Estimates for ideal, clean interfaces

surrogate r2SCAN+rVV10 predicts that the trigonal Cs₂PtC₂(10-10)/cubic ZnGa₂O₄(111) interface has a work of separation of 1.67 J/m².
surrogate r2SCAN+rVV10 predicts that the hexagonal Sm(0001)/trigonal ThCu₂P₂(0001) interface (remark: this method failed a lab check: work of separation) has a work of separation of 2.46 J/m².
surrogate r2SCAN+rVV10 gives P-6m2 InSe(0001) on I4/mmm La2O2Te(101) a work of separation of 0.37 J/m².
surrogate r2SCAN+rVV10 gives the cubic Rb₂O(111)/cubic AlAs(111)A interface a work of separation of 0.45 J/m².
surrogate r2SCAN+rVV10 predicts that the cubic NbIr₃(111)/tetragonal K₂HgO₂(001) interface (remark: this method failed a lab check: work of separation) has a work of separation of 0.56 J/m².
surrogate r2SCAN+rVV10 predicts that Al(111) on Ni2Si(100) (Co2Si structure) (remark: this method has passed no lab check, and failed one on pairs that react) has a work of separation of 3.12 J/m².
surrogate r2SCAN+rVV10 gives the rhombohedral LaCuO₃(01-12)/cubic Rb₃AuO(100) interface (remark: this method failed a lab check: work of separation) a work of separation of 1.7 J/m².
surrogate r2SCAN+rVV10 predicts that the cubic Pd(110)/orthorhombic CaTi₂O₄(021) interface has a work of separation of 3.75 J/m².
surrogate r2SCAN+rVV10 predicts that the tetragonal Ta₂Si(112)/trigonal MgCl₂(0001) interface (remark: this method failed a lab check: work of separation) has a work of separation of 0.42 J/m².
surrogate r2SCAN+rVV10 predicts that the cubic Ag(110)/orthorhombic Sr₂Ge(010) interface (remark: this method failed a lab check: work of separation) has a work of separation of 1.7 J/m².
surrogate r2SCAN+rVV10 predicts that I4/mmm Y2BiO2(101) on Pna21 CdP2(100) (remark: this method failed a lab check: work of separation) has a work of separation of 0.84 J/m².
surrogate r2SCAN+rVV10 gives the cubic TbMg(100)/tetragonal BiOF(001) interface (remark: this method failed a lab check: work of separation) a work of separation of 2.78 J/m².